Surrogate-model predictions for real and hypothetical materials

PaK2Br2F4 [I4/mmm, #139] by ML-r2SCAN+rVV10 => mean electron mass 17.0 m_e
Al5Te7 [Cm, #8] by ML-r2SCAN+U => mean electron mass 0.64 m_e
PuUO4 [C2, #5] by ML-DFT-r2SCAN => mean electron mass 6.8 m_e
V4CdO10 [Pmm2, #25] by ML-r2SCAN+U+rVV10 => mean electron mass 5.2 m_e
TlTeI3 [P21/c, #14] by ML-r2SCAN+rVV10 => mean electron mass 0.84 m_e
K6H2Cl3F [C2/m, #12] by ML-r2SCAN+rVV10 => mean electron mass 0.96 m_e
Rb2AsHCl6 [Cm] by ML-r2SCAN+rVV10 => mean electron mass 0.88 m_e
Ba4W7Se23O3 [Cmmm] by ML-r2SCAN+rVV10 => mean electron mass 1.57 m_e
GaAuP2O8 [C2, #5] by ML-DFT-r2SCAN => mean electron mass 7.3 m_e
SnScF7 [P21, #4] by ML-DFT-r2SCAN => mean electron mass 1.05 m_e
Mg2La3O8 [P-1] by ML-r2SCAN+U => mean electron mass 6.8 m_e
KGe2BiTe4Se [P21/m] by ML-r2SCAN+rVV10 => mean electron mass 0.31 m_e
CsBa5Na4CuSb6 [R-3m] by ML-r2SCAN+rVV10 => mean electron mass 1.07 m_e
Si9Se2 [P-4m2, #115] by ML-r2SCAN+rVV10 => mean electron mass 0.34 m_e
SnNa2TeO6 [R3, #146] by ML-DFT-r2SCAN => mean electron mass 0.45 m_e
ZrCu4Te4 [I-42m, #121] by ML-DFT-r2SCAN => mean electron mass 0.84 m_e
K3CsN8O6 [P1, #1] by ML-r2SCAN+rVV10 => mean electron mass 13.6 m_e
C6H14MgN8O14 [P-1] by ML-r2SCAN+rVV10 => mean electron mass 10.5 m_e
HfNaRbS3 [C2/c, #15] by ML-r2SCAN+rVV10 => mean electron mass 1.18 m_e
gadolinium zirconate (Gd2Zr2O7) [C2/m, #12] by ML-DFT-r2SCAN => mean electron mass 0.62 m_e
BaNi2V2O8 [R-3, #148] by ML-r2SCAN+U => mean electron mass 6.8 m_e
La3Se4At [P4/mmm, #123] by ML-DFT-r2SCAN => mean electron mass 0.55 m_e
Ge4Se3S [Pmn21] by ML-r2SCAN+rVV10 => mean electron mass 0.32 m_e
PaBa2Cs3S6 [C2/m, #12] by ML-DFT-r2SCAN => mean electron mass 15.5 m_e
scandium pyrogermanate (Sc2Ge2O7) [C2/m, #12] by ML-HSE06 with spin-orbit coupling where it matters => mean electron mass 1.52 m_e
C20H30N2O6P2 [P-1, #2] by ML-r2SCAN+rVV10 => mean electron mass 7.2 m_e
CdSrCs2I6 [R3, #146] by ML-r2SCAN+rVV10 => mean electron mass 0.48 m_e
CaMg2Si3Ag6O12 [P-1, #2] by ML-r2SCAN, without spin-orbit coupling, over all directions => mean electron mass 0.51 m_e
Co2V2TiHfO12 [P21, #4] by ML-r2SCAN+U => mean electron mass 4.2 m_e
Ni2PaRb2KO6 [R-3m, #166] by ML-r2SCAN+U => mean electron mass 12.5 m_e
La2PoSIBr [Pmmn, #59] by ML-r2SCAN+rVV10 => mean electron mass 1.22 m_e
InAgLa2Se5 [Cmc21, #36] by ML-r2SCAN+rVV10 => mean electron mass 0.34 m_e